Predictions of a model fitted to DFT for known or invented materials (not first-principles results).

At the ML-r2SCAN+rVV10 level, the 1L MoTe2/Fe(110) interface shows a unrelaxed work of separation of 1.43 J/m². According to ML-r2SCAN+rVV10, the 1L ZrS3/Ga(010) interface has a unrelaxed work of separation of 0.88 J/m². At the ML-r2SCAN+rVV10 level, the 1L α-In2Se3 (octahedral In down)/graphite interface shows a unrelaxed work of separation of 0.32 J/m². At the ML-r2SCAN+rVV10 level, monolayer ZrSe2 on Cu(110) shows a unrelaxed work of separation of 1.13 J/m². According to ML-r2SCAN+rVV10, monolayer PdSe2 on Pb(110) has a unrelaxed work of separation of 0.53 J/m². According to ML-r2SCAN+rVV10, the 1L Bi2Te3/Sc(10-10) interface has a unrelaxed work of separation of 4.61 J/m². According to ML-r2SCAN+rVV10, the 1L MoSi2N4/Zn(0001) interface has a unrelaxed work of separation of 0.37 J/m². According to ML-r2SCAN+rVV10, the 1L GaSe/graphite interface has a unrelaxed work of separation of 0.28 J/m². According to ML-r2SCAN+rVV10, monolayer WSi2N4 on VSe2 has a unrelaxed work of separation of 0.31 J/m². At the ML-r2SCAN+rVV10 level, the 1L PdSe2/TiTe2 interface shows a unrelaxed work of separation of 0.27 J/m². According to ML-r2SCAN+rVV10, the 1L BiOCl/Cu(110) interface has a unrelaxed work of separation of 0.53 J/m². According to ML-r2SCAN+rVV10, the 1L GaTe/NiAl(110) interface has a unrelaxed work of separation of 0.54 J/m². According to ML-r2SCAN+rVV10, the 1L SnSe/Zr(0001) interface has a unrelaxed work of separation of 4.22 J/m². At the ML-r2SCAN+rVV10 level, the 1L antimonene/Re(10-10) interface shows a unrelaxed work of separation of 3.23 J/m². According to ML-r2SCAN+rVV10, monolayer MoSSe (S side down) on Al(110) has a unrelaxed work of separation of 0.75 J/m². According to ML-r2SCAN+rVV10, monolayer PtS2 on Ru(10-11) has a unrelaxed work of separation of 2.52 J/m². According to ML-r2SCAN+rVV10, the 1L WSSe (Se side down)/RhTe2 interface has a unrelaxed work of separation of 0.31 J/m². According to ML-r2SCAN+rVV10, the 1L SnSe/Pt(111) interface has a unrelaxed work of separation of 1.91 J/m². At the ML-r2SCAN+rVV10 level, monolayer phosphorene on Al(110) shows a unrelaxed work of separation of 0.93 J/m². At the ML-r2SCAN+rVV10 level, monolayer ZrSe2 on Ga(010) shows a unrelaxed work of separation of 0.77 J/m². At the ML-r2SCAN+rVV10 level, the 1L MoSi2N4/Cr(110) interface shows a unrelaxed work of separation of 0.98 J/m². According to ML-r2SCAN+rVV10, the 1L SnSe2/Al(111) interface has a unrelaxed work of separation of 4.88 J/m². According to ML-r2SCAN+rVV10, the 1L PtSe2/Sb(01-12) interface has a unrelaxed work of separation of 0.39 J/m². At the ML-r2SCAN+rVV10 level, the 1L PdS2/Ir(111) interface shows a unrelaxed work of separation of 1.95 J/m².